Estimates, from a fitted model

# ML-estimated volume per atom [Å³]; ML-estimated Debye temperature θ_D [K]; ML-estimated shear modulus [GPa]; ML-estimated temperature of fusion [K]; ML-estimated room-temperature thermal conductivity [W/mK]
Cd10O27P6SeW: 13.1 347 34 1419 1.5
B2CuH12O12Zn2: 8.4 448 23 715 2.1
Sb5P0.9V0.1O10: 15.6 268 21 950 1.6
CsCa0.98Hf0.02Cl2.46I0.54: 35 178 10 1086 0.8
Sr3Ca2N2: 30 215 12 1122 38
Eu4MnH8OCl3 (space group Cmc21): 15.2 269 21 951 2.0
BF3HRbV2: 13.2 350 31 1254 2.1
Ba2Sb2Sr (space group Ibam): 42 163 14 1510 1.2
Na2ReBr6 (space group Pc): 30 132 6.4 703 0.70
Al4Cu3HoO12: 9.0 696 130 1707 5.3
FeHo2Se4: 25 222 25 1698 1.6
LiNdS4Si: 21 306 24 1333 1.2
Na3O26Pr3Te7: 13.5 368 44 1435 2.3
CoLi5: 17.8 302 8 536 32
Ga2Mn3SiYb3: 19.8 264 43 1305 2.4
ZnP4H32Se4N2O20: 9.9 336 12 565 0.9
H10WC2Te0.06S2.94N2O: 11.6 236 7.5 542 2.2
Ba3InNiO6: 15.8 303 43 1719 1.3
Er2O2C0.97Si0.03N2: 13.6 315 35 2029 4.9
Al2As2NaO9Rb: 14.6 407 30 1342 2.0
Br2Cd3O5W: 18.2 201 18 1135 1.0
C2CuF5O3V: 12.6 303 17 681 1.7
Gd2I3: 37 141 12 1250 0.9
H3MoNa5O19S4: 12.6 360 16 704 1.7
CaCl2Ni4O12Te4: 15.1 325 32 1293 1.8
Ga2La2O7Rb2: 16.5 337 38 1609 1.8
Sr2CeTa2N6: 14.8 388 80 2015 2.9
Pd3Pr3RbSn3: 26 194 25 1462 3.7
F: 15.2 157 3.5 78.0 2.3
Cu2Hg2O11Ta2Zn2: 12.1 319 47 1452 1.9
Al2CuH4O12Se2: 10.3 456 35 886 3.1
Ba3Br2O2: 27 195 18 1389 1.2